# Approximate values from a learned model for real and hypothetical materials (not simulated directly)

We ran ML-r²SCAN on Nb₃Tl₂Co₂ in C2/m and found that its formation energy per atom is 0.09 eV per atom.
We ran ML-r2SCAN+rVV10 on a film of Ru(0001) on CoSi(001) (FeSi type) (remark: this method failed a lab check) and found that its work of separation W_sep is 4.39 J m-2.
We ran ML-RPBE on the (150) surface of Hf4GeN2 in Cmcm and found that its RPBE adsorption energy of OH is -2.29 eV.
When KMo(SO₄)₂ in P-3 is calculated with ML-r2SCAN+U, the predicted band gap is 4.35 eV.
When an AlₓGa₁₋ₓAs (x = 0.875)/Al₀.₃₇₅Ga₀.₆₂₅As₀.₇₅Sb₀.₂₅ heterostructure, coherently strained to (110)-oriented InP is calculated with ML-HSE06 with spin–orbit coupling (remark: this method failed a lab check), the conduction-band offset (Al₀.₃₇₅Ga₀.₆₂₅As₀.₇₅Sb₀.₂₅ minus Al₀.₈₇₅Ga₀.₁₂₅As) is -0.17 eV.
We ran ML-HSE06 on ZnNi₂RuO₆ in R3 and found that its predicted band gap is 0.73 eV.
When V₄Bi₂W₆O₂₇ in R-3m is calculated with ML-r²SCAN, the shear modulus of elasticity is 64 GPa.
We ran ML-r2SCAN+rVV10 on a film of Bi(0001) on LaAlO₃(11−20) (rhombohedral perovskite type) (remark: this method failed a lab check) and found that its work of separation W_sep is 0.39 J m-2.
We ran ML-r2SCAN+rVV10 on amorphous Zn₃₂.₅Al₅.₃W₄.₈Mg₁.₃O₅₆.₁ (remark: a learned potential made the glass) and found that its elastic modulus (E) is 88 GPa.
We ran ML-r2SCAN+rVV10 on MoSSe monolayer (Se side down)/Td-MoTe₂ and found that its energy per unit area to separate the interface into unrelaxed slabs is 0.27 J m-2.
We ran an ML model of the study of a defect (r2SCAN, against HSE06's band edges) on interstitial H in Na2SrCl4 in Pnma (remark: further charges may be stable) and found that its defect formation energy E_f (EF at midgap, most favorable chemical potentials) is 2.19 eV.
When a β-(AlₓGa₁₋ₓ)₂O₃ (x = 0.75)/β-Ga₂O₃ heterostructure, coherently strained to (010)-oriented β-Ga₂O₃ is calculated with an ML model of a dielectric-dependent hybrid with spin–orbit coupling (remark: this method failed a lab check), the conduction-band offset (β-Ga₂O₃ minus β-Al₁.₅Ga₀.₅O₃) is -1.45 eV.
We ran ML-r²SCAN on MgSi3B2C4 in P-31m (remark: without LO-TO splitting) and found that its highest phonon wavenumber at q = 0 (without LO–TO splitting) is 1133 1/cm.
When the hexagonal BaAl₂O₄(0001)/tetragonal Ca₄P₂O(001) interface is calculated with ML-r2SCAN+rVV10 (remark: this method failed a lab check), the work of separation W_sep is 1.75 J m-2.
When TaPt6Sn in P4/mmm is calculated with ML-r²SCAN, the shear modulus of elasticity is 70 GPa.
We ran ML-r2SCAN+rVV10 on bilayer InBr3 (remark: this method failed a lab check) and found that its ideal work of separation is 0.176 J m-2.
When KAg(SO₄)₂ in P-1 (300 K) is calculated with ML-r²SCAN, the lattice thermal conductivity κ_pure of isotopically pure material is 1.35 W/(m·K).
When Cs₃Rb₂AgP₂ in P6₃/mmc is calculated with ML-r2SCAN+rVV10, the valence-band hole effective mass is 1.69 m_0.
We ran ML-HSE06 on amorphous Si₁₈Al₁₅.₂Y₅.₉O₄₇.₅N₁₃.₄ (remark: a learned potential made the glass) and found that its predicted bandgap energy with band tails included is 4.59 eV.
When Ta₄W₃Pd in Pmmm is calculated with ML-r²SCAN, the bulk elastic modulus is 250 GPa.
We ran ML-HSE06 with spin–orbit coupling on an InₓGa₁₋ₓAs (x = 0.125)/In₀.₅₆₂₅Al₀.₁₈₇₅Ga₀.₂₅As₀.₈₁₂₅P₀.₁₈₇₅ heterostructure, coherently strained to (110)-oriented AlAs₀.₅P₀.₅ (remark: this method failed a lab check) and found that its conduction-band offset (In₀.₅₆₂₅Al₀.₁₈₇₅Ga₀.₂₅As₀.₈₁₂₅P₀.₁₈₇₅ minus In₀.₁₂₅Ga₀.₈₇₅As) is -0.17 eV.
When Ta₂RhPt in Cmmm is calculated with ML-r²SCAN, the bare plasma frequency ωpl is 6.84 eV.
When amorphous PO2 on GaN is calculated with ML-r2SCAN with hybrid band edges (remark: a learned potential made the glass; this method failed a lab check), the conduction band offset (CBO, barrier for electrons) is 4.87 eV.
We ran ML-r²SCAN on V_Y× in Ba₂Y₂N in P6₃/mmc (yttrium-rich environment) and found that its formation enthalpy is 2.26 eV.